Estimated by a model fitted to DFT

When tetragonal CoGa3 (001) on top of δ-NbN (100) is calculated with surrogate r2SCAN+rVV10, the work per unit area to separate the interface into two free surfaces is 2.16 J m⁻².

We ran surrogate r2SCAN+rVV10 on monoclinic Nb2O5 (001) on top of cubic Ag2O (110) and found that its work per unit area to separate the interface into two free surfaces is 0.65 J m⁻².

We ran surrogate r2SCAN+rVV10 on TiAl-terminated Ti3AlC (001) covered by Y (0001) (remark: this method has passed no lab check, and failed one on pairs that react) and found that its reversible work per unit area to separate the interface into two free surfaces is 2.49 J m⁻².

We ran surrogate r2SCAN+rVV10 on hexagonal AuSn (0001) on top of orthorhombic KAs (010) (remark: this method failed a lab check: work of separation) and found that its work per unit area to separate the interface into two free surfaces is 0.78 J m⁻².

We ran surrogate r2SCAN+rVV10 on TiN(001) on CaMoO4(112) (scheelite structure) (remark: this method failed a lab check: a work of adhesion's change between two substrates) and found that its reversible work per unit area to separate the interface into two free surfaces is 0.83 J m⁻².

We ran surrogate r2SCAN+rVV10 on orthorhombic VB (010) on top of orthorhombic ScGe2 (010) and found that its work per unit area to separate the interface into two free surfaces is 4.12 J m⁻².

When P6/mmm NbAu2(10-10) on I4mm BaSrTi2O6(100) [perovskite (110)] is calculated with surrogate r2SCAN+rVV10 (remark: this method failed a lab check: work of separation), the work per unit area to separate the interface into two free surfaces is 2.21 J m⁻².

When orthorhombic Sn2S3 (101) on top of rhombohedral Ca2PI (0001) is calculated with surrogate r2SCAN+rVV10, the work per unit area to separate the interface into two free surfaces is 0.18 J m⁻².

We ran surrogate r2SCAN+rVV10 on Pm-3m ErMg(111) on P-31c Ti6O(10-10) and found that its work per unit area to separate the interface into two free surfaces is 3.17 J m⁻².

When Pm-3m LaPd3(111) on P63/mmc WSe2(0001) is calculated with surrogate r2SCAN+rVV10 (remark: this method failed a lab check: work of separation), the work per unit area to separate the interface into two free surfaces is 0.91 J m⁻².

We ran surrogate r2SCAN+rVV10 on monoclinic Nb2Se3 (10-1) on top of fcc Th (100) and found that its work per unit area to separate the interface into two free surfaces is 1.81 J m⁻².

We ran surrogate r2SCAN+rVV10 on cubic ErSb (100) on top of rhombohedral Sb (01-15) and found that its work per unit area to separate the interface into two free surfaces is 0.53 J m⁻².

When Ti(0001) on Ta2O5(100) (B-type pentoxide structure) is calculated with surrogate r2SCAN+rVV10 (remark: this method failed a lab check: a work of adhesion's change between two substrates), the reversible work per unit area to separate the interface into two free surfaces is 3.37 J m⁻².

When bcc Ra (110) on top of cubic Yb (100) is calculated with surrogate r2SCAN+rVV10, the work per unit area to separate the interface into two free surfaces is 0.9 J m⁻².

When Pnma SrRuO3(010) on P63mc PbI2(0001) is calculated with surrogate r2SCAN+rVV10 (remark: this method failed a lab check: work of separation), the work per unit area to separate the interface into two free surfaces is 0.52 J m⁻².

We ran surrogate r2SCAN+rVV10 on AlB2-type YbSi2 (11-20) on top of hexagonal Hf5Al3N (0001) and found that its work per unit area to separate the interface into two free surfaces is 3.04 J m⁻².

When monoclinic Ni3Sn4 (001) on top of tetragonal Ba2ZrO4 (001) is calculated with surrogate r2SCAN+rVV10 (remark: this method failed a lab check: work of separation), the work per unit area to separate the interface into two free surfaces is 0.81 J m⁻².

We ran surrogate r2SCAN+rVV10 on brookite-type TiO2 (001) covered by Ba (110) (remark: this method failed a lab check: a work of adhesion's change between two substrates) and found that its reversible work per unit area to separate the interface into two free surfaces is 1.71 J m⁻².

When fcc Ag (110) on top of tetragonal AgAlS2 (101) is calculated with surrogate r2SCAN+rVV10 (remark: this method failed a lab check: work of separation), the work per unit area to separate the interface into two free surfaces is 1.22 J m⁻².

We ran surrogate r2SCAN+rVV10 on orthorhombic Y3Ge5 (001) on top of cubic KMgF3 (100) (remark: this method failed a lab check: work of separation) and found that its work per unit area to separate the interface into two free surfaces is 0.45 J m⁻².

We ran surrogate r2SCAN+rVV10 on cubic V3Si (110) on top of fcc Cu (100) and found that its work per unit area to separate the interface into two free surfaces is 3.85 J m⁻².

We ran surrogate r2SCAN+rVV10 on Fm-3m TaC(100) on Fddd RuAl2(111) (remark: this method failed a lab check: work of separation) and found that its work per unit area to separate the interface into two free surfaces is 1.95 J m⁻².

We ran surrogate r2SCAN+rVV10 on Ti(0001) on Nb2C(01−12) (anti-CdI2 structure) (remark: this method has passed no lab check, and failed one on pairs that react) and found that its reversible work per unit area to separate the interface into two free surfaces is 4.07 J m⁻².

We ran surrogate r2SCAN+rVV10 on rutile IrO2 (100) on top of tetragonal Mo3B2 (100) and found that its work per unit area to separate the interface into two free surfaces is 4.32 J m⁻².

We ran surrogate r2SCAN+rVV10 on monoclinic MoO2 (010) on top of rhombohedral MgPdF6 (0001) (remark: this method failed a lab check: work of separation) and found that its work per unit area to separate the interface into two free surfaces is 0.68 J m⁻².

When D03 Fe3Al (100) on top of L12 NbIr3 (110) is calculated with surrogate r2SCAN+rVV10, the work per unit area to separate the interface into two free surfaces is 5.67 J m⁻².

When orthorhombic Cu2GeTe3 (010) on top of P-AuBr (001) is calculated with surrogate r2SCAN+rVV10 (remark: this method failed a lab check: work of separation), the work per unit area to separate the interface into two free surfaces is 0.2 J m⁻².

We ran surrogate r2SCAN+rVV10 on cubic Rb2PtCl6 (100) on top of hexagonal CaIn2P2 (0001) and found that its work per unit area to separate the interface into two free surfaces is 0.34 J m⁻².

When γ′-Cu3Al (001) on top of L-Mg2NF (001) is calculated with surrogate r2SCAN+rVV10 (remark: this method failed a lab check: work of separation), the work per unit area to separate the interface into two free surfaces is 1.31 J m⁻².

We ran surrogate r2SCAN+rVV10 on Fd-3m Pd13Te3(100) on Fm-3m ZrC(100) and found that its work per unit area to separate the interface into two free surfaces is 3.25 J m⁻².

When tetragonal CsN3 (110) on top of tetragonal BaS3 (100) is calculated with surrogate r2SCAN+rVV10, the work per unit area to separate the interface into two free surfaces is 0.17 J m⁻².

We ran surrogate r2SCAN+rVV10 on Zr-terminated Zr2SnC (0001) covered by Ir (111) (remark: this method has passed no lab check, and failed one on pairs that react) and found that its reversible work per unit area to separate the interface into two free surfaces is 5.63 J m⁻².